Surrogate-model predictions

When Fe_{Ga}-Cl_{N} in wurtzite GaN is calculated with ML-HSE06 (remark: shallow levels aren't counted), the (+2/+1) charge transition level above the VBM is 1.22 eV.
When C-vacancy-assisted migration of C-site Lu in 3C-SiC (F-43m) (triply positive) is calculated with ML-estimated r2SCAN, the migration barrier is 6.03 eV.
We ran estimated HSE06 on Co_{i}-P_{Te} in zinc-blende CdTe and found that its association energy (positive = bound) for (P_{Te}-Co_{i})^{+1} from P_{Te}^{-1} + Co_{i}^{+2} is 0.88 eV.
When Y diffusing interstitially in rock-salt MgO (Fm-3m) (triply positive) is calculated with ML-HSE06, the migration barrier is 2.89 eV.